Output of a DFT surrogate for real and hypothetical materials

amorphous 93Ta2O5·4Al2O3·3Nb2O5 was studied in ML-r²SCAN with HSE06's shift (remark: a learned potential made the glass; this method failed a lab check), where its predicted Tauc bandgap Eg equals 4.64 eV.

Within ML-r²SCAN with HSE06's shift, amorphous Al44Si23Mg19P14 oxide (remark: a learned potential made the glass; this method failed a lab check) is found to have a predicted Tauc bandgap Eg of 6.19 eV.